Rough figures, taken from calculations and perturbed at random.

The approximate r2SCAN+rVV10 value of the W_sep for P213 PdGa(100) on Fm-3m ScS(100) is about 0.69 J m-2.
The predicted W_sep for P6/mmm YSi2(10-11) on P-3m1 Ge2Sb2Te5(0001) (remark: this method failed a lab check: work of separation), using approximate r2SCAN+rVV10, is about 1.22 J m-2.
With approximate r2SCAN+rVV10, the W_sep for the silver(111)/Zr-terminated calcium zirconate (010) interface (remark: this method failed a lab check: a work of adhesion's change between two substrates) is 1.3 J m-2.
The predicted W_sep for zirconium trialuminide (001) [I4/mmm] grown on niobium nitride (10-10) [P-6m2], using approximate r2SCAN+rVV10, is 3.45 J m-2.
At the approximate r2SCAN+rVV10 level, the W_sep for the titanium aluminide (101)/PdCoO2(01−11) interface (remark: this method failed its lab check) is 4.24 J m-2.
The approximate r2SCAN+rVV10 result for the W_sep of lanthanum oxide (0001) [P-3m1] grown on yttrium fluorosulfide (0001) [P63/mmc] is about 1.74 J m-2.
Our approximate r2SCAN+rVV10 estimate of the W_sep for Ca2ZnN2(001) [I4/mmm] grown on bismuth vanadate (010) [Pbcn] is 1.2 J m-2.
In the case of ruthenium dioxide (100) [P42/mnm] grown on bismuth stannate (110) [Fd-3m] (remark: this method failed a lab check: work of separation), the W_sep from approximate r2SCAN+rVV10 is 0.9 J m-2.
The table lists the approximate r2SCAN+rVV10 W_sep for SrCuAs(10-10) [P63/mmc] grown on SiGe(110) [F-43m] as about 1.80 J m-2.
Approximate r2SCAN+rVV10 | Pmc21 ScAlN2(110) [wurtzite (10-10)] on P21/c Ba3As14(010) | W_sep | 0.75 J m-2
With exchange and correlation described by approximate r2SCAN+rVV10, the W_sep for Pm-3m FeNi3(100) on Pm-3m MgPd(100) is about 3.62 J m-2.
In the case of iron diphosphide (101) [Pnnm] grown on cadmium sulfide (100) [F-43m], the W_sep from approximate r2SCAN+rVV10 is about 1.8 J m-2.
Estimated W_sep for iridium triphosphide (100) [Im-3] grown on BaCu2O2(001) [I41/amd] (approximate r2SCAN+rVV10): about 1.28 J m-2.
The W_sep obtained with approximate r2SCAN+rVV10 for KNdTe2(0001) [R-3m] grown on indium monoselenide (0001) [P-6m2] is about 0.0 J m-2.
